compound & theory & remark & result \\
\hline
single-layer PtSe2 on a Ti(0001) electrode & ML-r²SCAN+rVV10 with HSE06 band edges & this method failed a lab check & n-type SBH 1.5 eV \\
a-SiO2/a-HfO2 (oxide layer: 50% Cs + 50% Zr) & ML-r²SCAN & a learned potential made the glass; this method failed a lab check; the HfO2 is largely crystalline & V_t shift -1.14 V \\